Surrogate-model predictions:

- ScTi4V3Cu4S16 (space group P-3m1): ML-r2SCAN+rVV10 mean linear thermal expansion at 300 K 11.0 ppm/K
- K3RbNa2H15Ir2Rh (space group C2): ML-r2SCAN static dielectric constant 7.6